Learned estimates of DFT results for known or invented materials (not first-principles results).

Crystal  Space group  Functional  Volume-normalised absorption cross-section of a small spherical particle in water over 400–700 nm [μm²/μm³]
V2CuAl  P21/m  ML-r2SCAN  10.5
Mn2Ni5Al  I4/mmm  ML-r2SCAN  14.4
Gd2Hf2MgInPd11  Im-3  ML-r2SCAN  13.5
Y2BiSb  I41/amd  ML-r2SCAN  11.8